Machine-learning estimates, not calculations

When C on Hf's site next to Fe on Hf's site in HfO2 (Pca21) is calculated with estimated HSE06, the reaction energy gain for C_Hf(+1) + Fe_Hf(0) → C_Hf–Fe_Hf(+1) is 0.63 eV.